ML estimates for materials that may not exist (not first-principles results).

Compound; Symmetry; System; Theory; Result
Sn5Cu6N3GeO7; P21/m; (102) surface; ML-r²SCAN+rVV10; γ_surf 0.80 J/m^2
single-layer tungsten diselenide on a tantalum nitride (100) electrode; -; -; ML-r²SCAN+rVV10; unrelaxed W_sep 1.13 J/m^2
Zr₂Ni on top of InAlAs₂(110); -; -; ML-r2SCAN; interfacial energy -0.26 J/m^2
RbCrP2O7; P2/c; -; ML-HSE06; high-frequency dielectric constant ε∞ 2.77